{"formula": "rhombohedral CdCl₂(0001) grown on orthorhombic SiSe₂(110), lattice match 2", "xc": "ML-r2SCAN+rVV10", "remark": "this method failed a lab check", "work of separation W_sep [J/m^2]": 0.14}
{"formula": "Ni(001) on NaTaO3(120) (orthorhombic perovskite structure)", "xc": "ML-r2SCAN+rVV10 with HSE06 band edges", "φBn [eV]": 0.36}